formula & space group & method & intensity reflection coefficient at 550 nm [%] \\
\hline
Ba$_2$RhCuZn$_6$ & #225 & ML-r2SCAN & 48.0 \\